Estimates, from a fitted model

For each compound: ML-estimated E_g [eV]; ML-estimated room-temperature thermal conductivity [W m⁻¹ K⁻¹]; ML-estimated shear modulus [GPa]
H9IrN7Cl2 3.1, 1.83, 9
RbBa2Nb3O10 (P21/m, monoclinic) 3.3, 1.56, 51
Cs5Bi(TaSe3)4 1.0, 0.394, 11
SbGePt 0.57, 7.5, 69
Cs3Sb2Br6O3 2.6, 0.470, 5.6
ScK(PS3)2 2.7, 1.43, 11
NaInI3.75Br0.25O12 4.2, 1.06, 17
K0.5Na0.5InSe2 2.6, 1.19, 15
Rb2TeC2 3.0, 1.75, 10
Tl6SeBr4 1.9, 0.318, 7.4
Tm0.18Sm0.82PO4 7.7, 3.50, 60
Sr2Ni0.09Zn0.91MoO6 2.5, 2.46, 52
Na3Ta3(BiO6)2 3.4, 1.32, 55
BaGd2Sn0.06Si2.94O10 6.3, 1.75, 46
YWN3 2.0, 7.4, 57
La2Er2Ag2TeO10 3.0, 1.19, 50